Estimates, from a fitted model

Columns: ML-estimated band gap [eV]; ML-estimated thermal conductivity κ [W/m·K]; ML-estimated atomic volume [Å^3]
Sb10Pb6S21, 1.5 0.80 24.8
Li4Zn0.99Cd0.01P2, 1.9 3.42 16.96
AgGa0.52Al0.48S2, 3.0 0.84 21.1
Sr4Ga5CuSe12, 2.0 0.73 25.9
Pr2Re2O7, 0.9 3.10 12.82
Na3FeAs2S7, 1.6 1.32 23.0
Y4Ni3CrO12, 1.8 2.83 11.47
Sr3GeBi2Se8, 0.9 0.437 28.0